These notes report only estimates from a machine-learned model of what the named methods would give, not calculations or measurements. Some random noise has been added.

Next is the Ta_{i}–B_{Ge} complex in rutile germania (P4_2/mnm), where surrogate HSE06 puts the E_bind (positive if bound) for neutral pair from neutral constituents at 6.1 eV.
The surrogate HSE06 result for the binding energy E_b for neutral defects (isolated defects minus complex) of the Co-H pair (Co_i–H_O) in zirconium orthosilicate (I41/amd, no. 141) is 3.3 eV.
[surrogate HSE06] The pairing energy (positive means attraction) for neutral defects for a pair made of substitutional selenium on the oxygen site and a vanadium interstitial in hexagonal La<sub>2</sub>O<sub>3</sub> (P-3m1) is 0.42 eV.
The surrogate HSE06 number for the pairing energy (neutral pair from neutral constituents, energy released on pairing) of the antimony-boron pair (Sb(Ti)–B(Ti)) in anatase (titanium dioxide) is about 3.09 eV.
Property: binding energy of the complex (neutral defects, energy released on pairing); system: the Niᵢ-Scᵢ associate in cubic scandium(III) oxide; surrogate HSE06 value: 0.4 eV.
Result for a nearest-neighbor C_O–V_Sn pair in α-OSn, surrogate HSE06 level, binding energy of the complex (> 0 is attractive) for neutral pair from neutral constituents: 1.1 eV.
According to surrogate HSE06, the pairing energy (neutral defects, energy released on pairing) for a complex of oxygen-site bismuth and oxygen-site tellurium in monoclinic InGaZnO4 (P2/m, ordered alloy) equals 0.6 eV.
The binding energy (positive if they attract) (between neutral defects) for a defect pair of zirconium on the cadmium site and antimony on the tellurium site in cubic CdTe, according to surrogate HSE06, is 1.7 eV.
If you need the binding energy E_b (neutral pair from neutral constituents, isolated defects minus complex) for a vacancy of O next to interstitial Ni in alpha-quartz GeO2 (P3121), surrogate HSE06 gives 2.63 eV.
The short answer is that the surrogate HSE06 binding energy (positive if they attract) (between neutral defects) for the S–N complex (S_As–N_As) in zinc blende aluminium arsenide is about 0.6 eV.
Based on surrogate HSE06, the binding energy (positive means attraction) for neutral defects for Bi on S's site next to P on S's site in zinc-blende ZnS (F-43m) is estimated at about 1.17 eV.
Surrogate HSE06 | antimony substituting for oxygen paired with interstitial boron in cubic Sc2O3 (Ia-3, no. 206) | binding energy (positive if they attract) (between neutral defects) | 3.1 eV
The binding energy (positive if they attract) (between neutral defects) obtained with surrogate HSE06 for the Si-Fe pair (Si(Te)–Fe(i)) in zinc blende CdTe is 3.0 eV.
Applied to a vacancy of N next to interstitial W in wurtzite GaN (P63mc), surrogate HSE06 gives the association energy (neutral defects, energy released on pairing) as about 3.3 eV.
